formula; space group; system; method; remark; (0/-) charge transition level above the VBM [eV]
Zn2OS; I-42d; N-on-O substitution; ML-r2SCAN with HSE06 band edges; further charges may be stable; 0.99
zirconium(IV) silicate; I41/amd; Cl-on-O substitution; ML-r2SCAN with HSE06 band edges; further charges may be stable; 5.75
YF3; Pnma; Mg on Y's site; ML-HSE06 hybrid DFT; further charges may be stable; 1.50
BaBAsO5; P3221; K on Ba's site; ML-DD-RSH-CAM; further charges may be stable; 2.30
B2CS; Pmc21; missing C atom; ML-r2SCAN+rVV10 with HSE06 band edges; further charges may be stable; 1.36
ordered CdTe0.75S0.25; Pmn21; N-on-S substitution; ML-r2SCAN+rVV10 with HSE06 band edges; further charges may be stable; 0.07
Cu2Al2S3Se; C2; Cu vacancy; ML-DD-RSH-CAM; further charges may be stable; 0.31
TbErAg2S4; Cmm2; missing Ag atom; ML-DD-RSH-CAM; "further charges may be stable; 4f levels left out"; 0.01
SnGeS3; P21/c; Al-on-Ge substitution; ML-HSE06 hybrid DFT; further charges may be stable; 0.10
YIr(CN)4; I4/m; N-on-Y antisite; ML-HSE06 hybrid DFT; further charges may be stable; 1.65
YZnAsO; P4/nmm; N-on-O substitution; ML-HSE06 hybrid DFT; further charges may be stable; 0.00
Ba2PF; P3m1; missing Ba atom; ML-DD-RSH-CAM; further charges may be stable; 0.87
SrMg3GeN4; I41/a; Cu-on-Sr substitution; ML-r2SCAN with HSE06 band edges; further charges may be stable; 1.44
HfSb2O7; Pa-3; Hf vacancy; ML-r2SCAN with HSE06 band edges; further charges may be stable; 1.98
Na2Pd(OH)6; P-3; interstitial O; ML-r2SCAN+rVV10 with HSE06 band edges; further charges may be stable; 2.81
Y3LuO6; P-1; N-on-O substitution; ML-r2SCAN with HSE06 band edges; further charges may be stable; 2.28
Sr2RhTaO6; I4/m; W-on-Ta substitution; ML-r2SCAN with HSE06 band edges; further charges may be stable; 2.79
tetragonal terbium(III) phosphate; -; Zn-on-Tb substitution; ML-r2SCAN with HSE06 band edges; "further charges may be stable; 4f levels left out"; 1.28
Cs8Mg3SnSb3P4; P1; Mg-on-Cs antisite; ML-r2SCAN+rVV10 with HSE06 band edges; further charges may be stable; 0.91
Ca3In2Ge3O12; Ia-3d; Li on Ca's site; ML-DD-RSH-CAM; further charges may be stable; 2.37
Ca2Bi2Se5; P-3m1; Li on Ca's site; ML-r2SCAN+rVV10 with HSE06 band edges; further charges may be stable; 0.01
Bi4Ta2O11; P-1; W on Ta's site; ML-r2SCAN with HSE06 band edges; further charges may be stable; 3.38
ZnP2; P21/c; Ge on P's site; ML-HSE06 hybrid DFT; further charges may be stable; 0.87
RbLi10In7S16; P-1; Sn on In's site; ML-HSE06 hybrid DFT; further charges may be stable; 2.42
lithium hexathiohypodiphosphate; P-3m1; O-on-S substitution; ML-DD-RSH-CAM; further charges may be stable; 3.70
ordered BeSn0.5Si0.5As2; I-4; missing As atom; ML-DD-RSH-CAM; further charges may be stable; 1.03
MgAs4; P41212; Cl-on-As substitution; ML-DD-RSH-CAM; further charges may be stable; 1.25
SiO2; P21/c; Si vacancy; ML-r2SCAN with HSE06 band edges; further charges may be stable; 3.26
germanium(IV) oxide; P21/m; Te-on-O substitution; ML-r2SCAN with HSE06 band edges; further charges may be stable; 4.06
hafnium(IV) oxide; P21/c; H-on-O substitution; ML-HSE06 hybrid DFT; further charges may be stable; 5.49
Mg2ZnP2; P3m1; vanadium-on-Mg substitution; ML-r2SCAN with HSE06 band edges; further charges may be stable; 1.49